compound  symmetry  system  method  remark  result
hexagonal Re (0001) on cubic ZnS (110)  -  -  ML-r²SCAN+rVV10 with HSE06 band edges  this method failed a lab check  electron barrier 0.8 eV
barium thallium hydride (BaTlH5)  No. 129  -  ML-r²SCAN+rVV10  -  static permittivity 16
O12 Sb4 Sn1  No. 139  -  ML-r2SCAN  -  energy of formation -1.5 eV per atom
La2NiSnN  P21/m  Ni and N on each other's sites, charge: 0  ML-r2SCAN  -  energy to exchange two nearby atoms 1.6 eV
β-Al0.5In0.5GaO3/β-(Al0.75In0.25)2O3, strained to β-Ga2O3 (001)  -  -  an ML model of a dielectric-dependent hybrid+SOC  this method failed a lab check  electron barrier from the first layer into the second 0.8 eV
hafnium rhodium iridium arsenide (Hf2RhIrAs2)  No. 6  Mo replacing As (MoAs), in the growth limit that most favours this defect  ML-r²SCAN with HSE06 band edges  further charges may be stable  formation energy with Fermi level in mid gap 2.4 eV
potassium sodium lithium phosphide (KNaLiP7)  No. 19  -  ML-r2SCAN  -  predicted band gap 2.4 eV
strontium magnesium manganese oxide (Sr3MgMnO6)  No. 167  at T = 300 K  ML-r²SCAN+U  -  isotopically pure lattice thermal conductivity 7 W/(m K)
cesium cobalt fluoride (CsCo2F6)  No. 141  -  ML-r²SCAN+U  -  bulk modulus 65 GPa
silver magnesium fluoride (Ag2MgF8)  No. 14  neutral vacancy on the F sublattice (VF), F-rich limit  ML-r2SCAN  -  defect formation energy 1.9 eV
niobium cobalt carbide (Nb3Co3C)  No. 227  (111) face  ML-r2SCAN  -  surface energy 2.5 J/m²
glassy 72.1WO3-11In2O3-11.6HfO2-5.2Ga2O3 (mol%)  -  -  ML-r²SCAN+rVV10  a learned potential made the glass  formation energy -2.3 eV/atom
glassy 91P2O5-9B2O3 (mol%)  -  -  ML-r²SCAN+rVV10  a learned potential made the glass  density 2.5 g/cm³
nickel zirconium telluride (Ni4Zr3Te6)  No. 12  (001) face  ML-r²SCAN+rVV10  -  work function 4.7 eV
Pnnm CaBr2(010) on I-43d Bi4Si3O12(100)  -  -  ML-r²SCAN+rVV10 with HSE06 band edges  -  valence offset (film less substrate) 0.5 eV
Ge2 Ni2 O7  No. 146  -  ML-r²SCAN+U  -  shear modulus 83 GPa
barium chromium oxide (Ba2CrO5)  No. 12  vanadium replacing Cr  an ML model of the study of a defect (r²SCAN, against HSE06's band edges, with one trapped carrier's self-interaction removed)  further charges may be stable  defect's formation energy in mid-gap, under the growth that favours it 0.8 eV
AlAsSb (Sb content 50%)/GaAsP (P content 81.25%), strained to In0.6875Ga0.3125As (001)  -  -  ML-HSE06+SOC  this method failed a lab check  electron barrier from the first layer into the second -0.6 eV
PtS  P42/m  -  ML-r2SCAN  -  predicted band gap 0.5 eV
strontium copper zinc silicide (Sr3CuZn2Si3)  No. 63  (302) face  ML-r2SCAN  -  work function 3.4 eV
intermetallic LaAu4ZnAl2  No. 166  -  ML-r2SCAN  -  plasma frequency 5.3 eV
Pt7InP2  I4/mmm  (411) surface  ML-r2SCAN  -  work function 5.1 eV
NaBaScSi2O7  P21/m  -  ML-r2SCAN  -  energy of formation -3.2 eV per atom
ordered MgAs0.5P0.5  No. 19  -  ML-r2SCAN  -  energy of formation -0.6 eV per atom
ErAs/CdTe (001) interface  -  -  ML-r²SCAN with HSE06 band edges  this method failed a lab check; 4f levels left out  electron barrier 0.4 eV
intermetallic YMgTi2  No. 121  -  ML-r2SCAN  -  plasma frequency 1.8 eV
Ag2 Cr1 O6 P1  No. 12  -  ML-r²SCAN+U  -  predicted band gap 0.5 eV
lanthanum indium germanide (La4In5Ge2)  No. 10  -  ML-r2SCAN  -  energy of formation -0.7 eV per atom
TbPd5Ge  P4/mmm  (112) surface  ML-RPBE  -  adsorption energy of CO by RPBE -1.4 eV
VSi2 on 4H-SiC(0001)  -  -  ML-r²SCAN with HSE06 band edges  this method failed a lab check  electron barrier 1.5 eV
bismuth aluminum niobium oxide (Bi6AlNb3O18)  No. 1  -  ML-r²SCAN+U  -  predicted band gap 2.9 eV
intermetallic Fe4Al(121) slab  No. 87  -  an ML model of the study of adsorption in HSE06+D4 (starting from r²SCAN's structures)  -  adsorption energy of COOH by HSE06+D4 -1.8 eV